Surrogate-model predictions

Q: What does ML-predicted DFT-HSE06 give for a nearest-neighbor Cd(Hf)–Li(Hf) pair in monoclinic hafnium oxide?
A: The binding energy Eb for Cd(Hf)^{-1} + Li(Hf)^{0} → (Cd(Hf)–Li(Hf))^{-1} (positive means attraction) is 1.19 eV.

Q: What does ML-DFT-HSE06 give for a nearest-neighbor Ga(O)–P(Ge) pair in α-quartz germanium dioxide?
A: The binding energy Eb for Ga(O)^{-1} + P(Ge)^{+1} → (Ga(O)–P(Ge))^{0} (positive means attraction) is 1.85 eV.

Task: estimate the surrogate DFT-HSE06 result for a nearest-neighbor Nb(Zr)–C(i) pair in baddeleyite (zirconia).
Answer: binding energy Eb for EF at midgap (positive means attraction) -0.32 eV

Q: What does ML-estimated DFT-HSE06 give for a nearest-neighbor As(Si)–Sn(Si) pair in hafnon (hafnium silicate)?
A: The binding energy Eb for As(Si)^{-1} + Sn(Si)^{0} → (As(Si)–Sn(Si))^{-1} (positive means attraction) is 0.2 eV.

Task: estimate the estimated DFT-HSE06 result for a nearest-neighbor F(Si)–Cl(i) pair in diamond cubic silicon.
Answer: binding energy Eb for F(Si)^{+1} + Cl(i)^{+1} → (F(Si)–Cl(i))^{+2} (positive means attraction) 1.72 eV

Q: What does estimated DFT-HSE06 give for a nearest-neighbor Ag(C)–Cu(i) pair in 4H-silicon carbide?
A: The binding energy Eb for Ag(C)^{-2} + Cu(i)^{+1} → (Ag(C)–Cu(i))^{-1} (positive means attraction) is 1.84 eV.

Q: What does ML-predicted DFT-HSE06 give for a nearest-neighbor Cl(C)–Sb(C) pair in diamond (carbon)?
A: The binding energy Eb for Cl(C)^{+2} + Sb(C)^{+1} → (Cl(C)–Sb(C))^{+3} (positive means attraction) is -1.82 eV.

Task: estimate the surrogate DFT-HSE06 result for a nearest-neighbor Zr(La)–V(La) pair in rhombohedral lanthanum aluminate.
Answer: binding energy Eb for neutral defects (positive means attraction) 4.8 eV

Q: What does ML-predicted DFT-HSE06 give for a nearest-neighbor Fe(Al)–Zr(Al) pair in sapphire (alumina)?
A: The binding energy Eb for EF at the VBM (positive means attraction) is -0.75 eV.

Task: estimate the ML-DFT-HSE06 result for a nearest-neighbor Ta(In)–N(i) pair in bixbyite indium oxide.
Answer: binding energy Eb for neutral defects (positive means attraction) 1.94 eV

Task: estimate the estimated DFT-HSE06 result for a nearest-neighbor Mg(Si)–V(Si) pair in quartz (silica) [P3_221].
Answer: binding energy Eb for Mg(Si)^{-2} + V(Si)^{-3} → (Mg(Si)–V(Si))^{-5} (positive means attraction) -2.24 eV

Q: What does ML-DFT-HSE06 give for a nearest-neighbor K(Al)–Li(Al) pair in wurtzite aluminum nitride?
A: The binding energy Eb for K(Al)^{+1} + Li(Al)^{+1} → (K(Al)–Li(Al))^{+2} (positive means attraction) is 1.91 eV.

Q: What does ML-estimated DFT-HSE06 give for a nearest-neighbor In(Ce)–Mn(i) pair in fluorite ceria?
A: The binding energy Eb for In(Ce)^{-1} + Mn(i)^{+1} → (In(Ce)–Mn(i))^{0} (positive means attraction) is 0.97 eV.

Task: estimate the surrogate DFT-HSE06 result for a nearest-neighbor Mg(Zr)–Mn(i) pair in monoclinic HfZrO4 (HZO) [Pc] (alloy in an ordered configuration).
Answer: binding energy Eb for Mg(Zr)^{0} + Mn(i)^{+4} → (Mg(Zr)–Mn(i))^{+4} (positive means attraction) 2.52 eV

Task: estimate the surrogate DFT-HSE06 result for a nearest-neighbor Ge(In)–Si(Zn) pair in monoclinic InGaZnO4 (IGZO) [P2/m] (alloy in an ordered configuration).
Answer: binding energy Eb for Ge(In)^{+1} + Si(Zn)^{+2} → (Ge(In)–Si(Zn))^{+3} (positive means attraction) -0.54 eV

Q: What does surrogate DFT-HSE06 give for I on F's site next to O on F's site in CaF2 [Fm-3m]?
A: The binding energy Eb for EF at midgap (positive means attraction) is 0.69 eV.

Q: What does ML-DFT-HSE06 give for a nearest-neighbor C(B)–Sc(B) pair in hexagonal boron nitride?
A: The binding energy Eb for EF at midgap (positive means attraction) is 0.74 eV.

Q: What does ML-DFT-HSE06 give for Na on Ti's site next to P on Ti's site in anatase TiO2 [I41/amd]?
A: The binding energy Eb for neutral defects (positive means attraction) is 3.34 eV.

Task: estimate the surrogate DFT-HSE06 result for a nearest-neighbor N(O)–Sn(Y) pair in cubic yttrium oxide.
Answer: binding energy Eb for N(O)^{+3} + Sn(Y)^{+1} → (N(O)–Sn(Y))^{+4} (positive means attraction) 0.13 eV

Q: What does ML-DFT-HSE06 give for Li on Zn's site next to interstitial N in wurtzite ZnO [P63mc]?
A: The binding energy Eb for EF at midgap (positive means attraction) is 1.15 eV.

Q: What does surrogate DFT-HSE06 give for Br on N's site next to interstitial Be in β-Si3N4 [P63/m]?
A: The binding energy Eb for Br(N)^{0} + Be(i)^{0} → (Br(N)–Be(i))^{0} (positive means attraction) is 0.98 eV.

Task: estimate the estimated DFT-HSE06 result for a nearest-neighbor Lu(In)–O(i) pair in zincblende indium phosphide.
Answer: binding energy Eb for neutral defects (positive means attraction) 0.34 eV

Q: What does surrogate DFT-HSE06 give for a nearest-neighbor In(Ga)–Li(i) pair in monoclinic gallium oxide?
A: The binding energy Eb for neutral defects (positive means attraction) is 0.03 eV.

Task: estimate the surrogate DFT-HSE06 result for a nearest-neighbor V(W)–F(i) pair in 2H-tungsten diselenide.
Answer: binding energy Eb for V(W)^{0} + F(i)^{-1} + h⁺ → (V(W)–F(i))^{0} (positive means attraction) 0.96 eV

Q: What does ML-DFT-HSE06 give for a nearest-neighbor Fe(Zn)–I(S) pair in zincblende zinc sulfide [F-43m]?
A: The binding energy Eb for EF at the VBM (positive means attraction) is -0.23 eV.

Task: estimate the ML-DFT-HSE06 result for a nearest-neighbor Ag(Mo)–Ni(i) pair in molybdenite (molybdenum disulfide) [P6_3/mmc].
Answer: binding energy Eb for Ag(Mo)^{-2} + Ni(i)^{0} → (Ag(Mo)–Ni(i))^{-2} (positive means attraction) 1.08 eV

Task: estimate the ML-predicted DFT-HSE06 result for a nearest-neighbor P(As)–F(i) pair in zincblende gallium arsenide [F-43m].
Answer: binding energy Eb for neutral defects (positive means attraction) 0.21 eV